## Au3HgP5PoW2 [No. 1]
ML-r2SCAN+rVV10 results
elastic constant C12: 61 GPa